Estimates, from a fitted model

Columns: ML-estimated volume per atom [Å³]; ML-estimated Youngs modulus [GPa]; ML-estimated Debye temperature [K]; ML-estimated highest phonon frequency [THz]; ML-estimated room-temperature thermal conductivity [W/(m K)]
C₁₆H₈Cl₂S₂O₂, 11.86 15.4 255 98 2.81
Na₄Sm₂C₅O₁₅, 11.95 70 410 44 1.51
EuPdSn3, 24.9 63 192 5.2 16.3
Sc₄As₂O₉, 13.27 122 466 25 3.26
TaNiS₂ (P2₁/c, no. 14), 15.99 129 302 13 3.55
SrCe₂CdS₅, 24.3 77 268 9.8 1.11
Na₂CuH₄(SeO₅)₂, 10.94 53 360 67 2.03
YH5C4SN2O7 (P21/c), 10.44 40.5 355 92 1.75
AgSrFeF₆, 14.41 53 287 16 1.55
Ca2Co3S2, 17.29 110 357 11 3.64
Al₀.₀₆Ga₁.₉₄O₃, 10.42 224 563 23 8.9
AlSbCl₆ (P2₁/c, no. 14), 29.6 13.0 155 14 0.70
Tl₃TcP₄N₄O₂, 16.82 72 252 35 2.37
CoCuTaHO5, 10.49 134 389 53 2.49
Ga₂Ge, 19.81 81 288 6.9 36.3
Ba₃Na₁₂Tl₂Br₆O₂₅, 15.99 49.1 281 22 0.92